Estimates from a network trained on simulations for known or invented materials.

| Crystal | Space group | Method | Electron effective mass along the c axis [m_0] |
|---|---|---|---|
| yttrium scandate | C2 | ML-DFT (r2SCAN) | 1.02 |
| FrLiThSe3 | Cccm | ML-r²SCAN+rVV10 | 1.03 |
| Sr8Ca18MgO27 | R-3m | ML-DFT (r2SCAN) | 0.74 |
| Cs4KPu3O12 | P3m1 | ML-r²SCAN+U | 6.9 |
| KNH2SeO3 | Pbcm | ML-DFT (r2SCAN) | 0.62 |
| InHfTaO6 | P-31c | ML-DFT (r2SCAN) | 0.88 |
| CsTlSnF6 | P312 | ML-DFT (r2SCAN) | 1.05 |
| LaIrCl6 | R-3 | ML-DFT (r2SCAN) | 2.32 |
| Hf3H10CdBr2O2S | Pna21 | ML-r²SCAN+rVV10 | 2.09 |
| Zn3V2O8 | Cmc21 | ML-r²SCAN+U | 4.3 |
| Tl3AgC2Cl8 | P-3m1 | ML-r²SCAN+U+rVV10 | 1.37 |
| lead(IV) sulfide | P63mc | ML-r²SCAN+rVV10 | 0.64 |
| Si10H10I6N2Ti | P-4m2 | ML-r²SCAN+rVV10 | 3.6 |
| Pb2GaO3F | P4/nmm | ML-DFT (r2SCAN) | 1.02 |
| ordered KBa0.5Ca0.5VO4 | P1 | ML-DFT (r2SCAN) | 4.6 |
| Sr2SnTe3 | P-3m1 | ML-r²SCAN+rVV10 | 1.05 |
| Li2NpSe3 | Cmmm | ML-DFT (r2SCAN) | 6.5 |
| TlPtNbO6 | P-31c | ML-DFT (r2SCAN) | 0.93 |
| RbTl2MgF5 | Immm | ML-DFT (r2SCAN) | 1.42 |
| InBr2 | Pnna | ML-r²SCAN+rVV10 | 0.76 |
| bismuth telluride iodide | P3m1 | ML-r²SCAN+rVV10 | 0.85 |
| C6H9CdCl2N3S | P-1 | ML-r²SCAN+rVV10 | 3.5 |
| Lu4Al3Ga3O15 | P4mm | ML-DFT (r2SCAN) | 0.46 |
| CdSn2O2BrCl | Cm | ML-DFT (r2SCAN) | 0.70 |